The numbers that follow are not calculations or measurements: all are machine-learned estimates of what the specified method would give. Some random noise has been added.

The binding energy (energy released when two neutral defects form a neutral pair) that ML-HSE06 assigns to Co substituting for Si and a single Nb atom replacing Si on neighbouring sites in SiGe (F-43m) is about 0.9 eV.
ML-HSE06 puts the neutral-pair binding energy for the nearest-neighbour configuration of interstitial Sc and the Mn interstitial in SiGe, ordered as zinc blende (the real alloy is random) at 1.0 eV.
Applied to S at an interstitial site with the H-on-Si substitution as its nearest neighbour in SiGe (F-43m) (remark: all defects neutral), ML-HSE06 gives the binding energy as 3.38 eV.
Within ML-HSE06, the pair binding energy (energy of the isolated neutral defects minus that of the neutral pair) for the Te-on-Si substitution immediately neighbouring the Cd_Si substitutional defect in Si (Fd-3m) comes to 2.5 eV.
At the ML-HSE06 level, the neutral-pair binding energy for a substitutional W atom adjacent to a single Na interstitial in Ge is 0.97 eV.
